compound & symmetry & theory & result \\
\hline
InNaSrF$_{6}$ & P$\bar{3}$1c, no. 163 & ML-HSE06 & high-frequency dielectric constant ε$_{∞}$ 1.95 \\
Hf$_{2}$Lu$_{3}$F$_{17}$ & Pnma, no. 62 & ML-HSE06 & high-frequency dielectric constant ε$_{∞}$ 2.25 \\
RaSr2O3 & P-3m1 & ML-r²SCAN & electronic contribution to the dielectric constant from r2SCAN 3.70 \\
InYTe$_{3}$ & R3m, no. 160 & ML-r²SCAN & electronic contribution to the dielectric constant from r2SCAN 8.8 \\